Estimates for ideal, clean interfaces

Crystal	Method	Remark	Work of separation [J/m²]
Fd-3m LaRu2(110) on P6/mmm TiB2(0001)	estimated r2SCAN+rVV10	-	5.81
β-Ta2N (0001)/fluorite-type NiSi2 (111)	estimated r2SCAN+rVV10	-	4.14
cubic RbBr (110)/orthorhombic ScAlO3 (100)	estimated r2SCAN+rVV10	-	0.86
rock-salt InTe (110)/chalcopyrite AgAlTe2 (101)	estimated r2SCAN+rVV10	this method failed a lab check: work of separation	0.48
cubic GaP (110)/rhombohedral Bi2Te2Se (0001)	estimated r2SCAN+rVV10	-	0.27
P63/mmc Os(0001) on Pm-3m ThRh3(110)	estimated r2SCAN+rVV10	-	4.67
cubic SrN2O6 (100)/hexagonal GaN (11-20)	estimated r2SCAN+rVV10	-	0.55
orthorhombic CaTi2O4 (010)/orthorhombic P (010)	estimated r2SCAN+rVV10	this method failed a lab check: work of separation	0.75
trigonal PtSe2 (0001)/fluorite-type PtIn2 (111)	estimated r2SCAN+rVV10	-	0.72
Sb (0001) on Pd2Si (0001) (Fe2P structure)	estimated r2SCAN+rVV10	this method has passed no lab check, and failed one on pairs that react	1.26
rock-salt InTe (100)/monoclinic Ir4Si5 (001)	estimated r2SCAN+rVV10	-	1.33
hexagonal CuS (0001)/tetragonal Hf5Te4 (110)	estimated r2SCAN+rVV10	-	1.57
trigonal Ti6O (10-10)/hexagonal TiSe (10-10)	estimated r2SCAN+rVV10	-	2.69
Al(111) on BiOCl(001) (matlockite structure)	estimated r2SCAN+rVV10	this method failed a lab check: a work of adhesion's change between two substrates	0.32
hexagonal Ti5Si3 (0001)/rhombohedral RbLaO2 (0001)	estimated r2SCAN+rVV10	this method failed a lab check: work of separation	1.15
C15 YPt2 (111)/rhombohedral NaRhO2 (0001)	estimated r2SCAN+rVV10	this method failed a lab check: work of separation	1.11
hexagonal Hf (0001)/trigonal B2O3 (01-11)	estimated r2SCAN+rVV10	this method failed a lab check: work of separation	1.2
Nb(110) on SrO(110) (rock salt structure)	estimated r2SCAN+rVV10	this method failed a lab check: a work of adhesion's change between two substrates	2.03
hexagonal Nd (0001)/orthorhombic CsCuO (010)	estimated r2SCAN+rVV10	this method failed a lab check: work of separation	0.4
Amm2 BaTiO3(010) on Fm-3m CaF2(110)	estimated r2SCAN+rVV10	-	1.2
cubic ZrO2 (111)/cubic PbS (111)	estimated r2SCAN+rVV10	-	0.33
bcc Nb (100)/cubic K2PdCl6 (111)	estimated r2SCAN+rVV10	this method failed a lab check: work of separation	2.54
cubic LaMg (100)/cubic ZrMo2 (100)	estimated r2SCAN+rVV10	-	2.87
F-43m InP(111)A on R-3m KPrS2(0001)	estimated r2SCAN+rVV10	-	0.4
β-WP2 (010)/hexagonal NiSb (10-10)	estimated r2SCAN+rVV10	-	1.76
P63/mmc Ru(10-11) on R-3 BaSnF6(11-20)	estimated r2SCAN+rVV10	this method failed a lab check: work of separation	0.52
orthorhombic HfTe5 (010)/rhombohedral Sr2NI (0001)	estimated r2SCAN+rVV10	this method failed a lab check: work of separation	0.34
TiSi2 (010) [Cmcm]/cubic Li3Sb (100)	estimated r2SCAN+rVV10	this method failed a lab check: work of separation	1.4
Pnma ZrPtGe(100) on Pnma Ir3Si4(100)	estimated r2SCAN+rVV10	-	4.25
cubic Yb (110)/hexagonal MoTe2 (0001)	estimated r2SCAN+rVV10	this method failed a lab check: work of separation	0.99
tetragonal Ta2Si (101)/tetragonal Ta2Ni (101)	estimated r2SCAN+rVV10	-	6.58
P-1 Fe3Al2Si3(001) on I4/mmm La2O2Te(101)	estimated r2SCAN+rVV10	-	1.39